Crystal & Space group & System & Functional & Remark & (+1/0) defect level above the top of the valence band [eV] \\
\hline
RbScS₂ & R3̄m & fluorine-on-sulfur substitution & ML-hybrid DFT (HSE06) & further charges may be stable & 2.73 \\
LaAcTe₃ & Cmcm & lanthanum self-interstitial & ML-r2SCAN+rVV10 with HSE06 band edges & further charges may be stable & 0.74 \\